Estimates for ideal, clean interfaces

We ran estimated r²SCAN+rVV10 on P63/mmc Co(0001) on P6/mmm VB2(10-12) and found that its work of separation is 4.3 J/m².